Surrogate-model predictions

| formula | symmetry | case | theory | result |
|---|---|---|---|---|
| rutile tin dioxide | No. 136 | defect pair of a substitutional Ti impurity at the Sn site and a substitutional Si impurity at the Sn site | estimated HSE | pair binding energy (energy cost of separating the pair) for neutral defects 0.13 eV |
| monoclinic zirconium dioxide | - | defect pair of a Fe interstitial and a substitutional Sn impurity at the Zr site | ML-HSE | pair binding energy (energy cost of separating the pair) for (Sn_{Zr}–Fe_{i})^{1-} formed from Sn_{Zr}^{1-} + Fe_{i}^{0} 0.54 eV |
| tungstenite (tungsten disulfide) | No. 194 | defect pair of a S vacancy and a substitutional Cl impurity at the S site | estimated HSE | pair binding energy (energy cost of separating the pair) for neutral defects 0.69 eV |
| HZO | No. 7 | defect pair of a C interstitial and a substitutional La impurity at the Zr site, chemically ordered alloy | estimated HSE | pair binding energy (energy cost of separating the pair) for (La_{Zr}–C_{i})^{3-} formed from La_{Zr}^{1-} + C_{i}^{2-} 0.17 eV |
| β-gallium(III) oxide | No. 12 | defect pair of a substitutional Ti impurity at the Ga site and a substitutional C impurity at the Ga site | ML-predicted HSE | pair binding energy (energy cost of separating the pair) for (C_{Ga}–Ti_{Ga})^{2+} formed from C_{Ga}^{1+} + Ti_{Ga}^{1+} 0.07 eV |
| α-quartz silica | - | defect pair of an O self-interstitial and a substitutional Cd impurity at the Si site | ML-HSE | pair binding energy (energy cost of separating the pair) for (Cd_{Si}–O_{i})^{1+} formed from Cd_{Si}^{0} + O_{i}^{1+} 2.21 eV |
| hafnia | No. 29 | defect pair of a substitutional P impurity at the Hf site and a substitutional Mn impurity at the Hf site | surrogate HSE | pair binding energy (energy cost of separating the pair) for neutral defects 2.82 eV |
| 2H-aluminum nitride | - | defect pair of a substitutional Si impurity at the Al site and a substitutional Mn impurity at the Al site | ML-estimated HSE | pair binding energy (energy cost of separating the pair) for (Mn_{Al}–Si_{Al})^{1+} formed from Mn_{Al}^{0} + Si_{Al}^{1+} 0.13 eV |